Surrogate-model predictions

When a complex of a zinc atom occupying an aluminum site and an extra, interstitial nickel atom in alpha-Al2O3 is calculated with surrogate HSE06 (remark: shallow levels aren't counted), the E_C − ε(+3/+2) is 7.93 eV.
We ran ML-HSE06 on Si substituting for C next to a single Sn atom replacing C in cubic diamond (C) (remark: shallow levels aren't counted) and found that its energy of the +1/0 transition below the conduction band bottom is 4.12 eV.
We ran estimated HSE06 on a strontium atom occupying a hafnium site next to an extra, interstitial chromium atom in monoclinic HfO2 (space group P21/c) (remark: shallow levels aren't counted) and found that its charge transition level (+2/+1) below the conduction band minimum is 4.26 eV.
When the B_Si-O_N complex in orthorhombic Si2N2O is calculated with ML-estimated HSE06 (remark: shallow levels aren't counted), the charge transition level (0/-2) below the conduction band minimum is 0.61 eV.
We ran estimated HSE06 on a complex of B replacing a Si atom and substitutional Li on the Si sublattice in alpha-quartz SiO2 (remark: shallow levels aren't counted) and found that its E_C − ε(0/-1) is 5.38 eV.
We ran ML-HSE06 on one Co atom in an interstitial position as a nearest neighbour of Si substituting for Ga in beta-Ga2O3 (space group C2/m) (remark: shallow levels aren't counted) and found that its energy of the +3/+2 transition below the conduction band bottom is 2.03 eV.
We ran ML-HSE06 on In on Zr's site next to interstitial Fe in monoclinic ZrO2 (space group P21/c) (remark: shallow levels aren't counted) and found that its 0/-1 transition level relative to the CBM (downward) is 1.24 eV.
We ran estimated HSE06 on the nearest-neighbour configuration of one Mg atom in place of a host Ga atom and one Ni atom in an interstitial position in zinc-blende GaAs (space group F-43m) (remark: shallow levels aren't counted) and found that its ε(+1/0) measured down from the conduction band edge is 0.98 eV.
When an extra, interstitial Na atom beside a vacancy on the Al site in wurtzite AlN is calculated with ML-HSE06 (remark: shallow levels aren't counted), the ε(-1/-2) measured down from the conduction band edge is 3.41 eV.
We ran surrogate HSE06 on the 1NN complex of Be occupying one In site with substitutional N on the O site in bixbyite In2O3 (remark: shallow levels aren't counted) and found that its transition level below conduction band (+4/+3) is 1.43 eV.
When a vacancy of O next to interstitial Li in Hf0.5Zr0.5O2 in hafnia's polar orthorhombic form, with Hf and Zr in alternate (001) planes is calculated with ML-HSE06 (remark: shallow levels aren't counted), the E_C − ε(-1/-3) is 0.09 eV.
When W substituting for Ti directly beside La at a site normally held by Ti in rutile TiO2 is calculated with surrogate HSE06 (remark: shallow levels aren't counted), the +2/+1 transition level relative to the CBM (downward) is 3.01 eV.